Crystal	Space group	Theory	Absorption cross section per unit volume of a small sphere in water from 700 to 1350 nm [μm²/μm³]
yttrium tin telluride Y4SnTe3	I4/mmm	ML-r²SCAN+rVV10	14
intermetallic Sc4RhPd2Ga	R-3m	ML-r2SCAN meta-GGA	7.7
Mn5V4Co6	P1	ML-r2SCAN meta-GGA	3.4
intermetallic ScInGaAl	Pmmm	ML-r2SCAN meta-GGA	4.1
La7MgCu16Si7Ag8Ge	P3m1	ML-r2SCAN meta-GGA	6.0
intermetallic CaPd4Ga8	I4/mmm	ML-r2SCAN meta-GGA	4.2
Sc2CuSn	P4/mmm	ML-r2SCAN meta-GGA	6.7
intermetallic Au2Ir3Zn	P-4m2	ML-r2SCAN meta-GGA	3.0
La2Mn6SbSn	C2/m	ML-r2SCAN meta-GGA	5.4
Y7Co2Se2	P2/m	ML-r2SCAN meta-GGA	6.5
intermetallic CaRuAg3	Cmcm	ML-r2SCAN meta-GGA	5.0
BaAu10Bi	Pmmm	ML-r2SCAN meta-GGA	5.0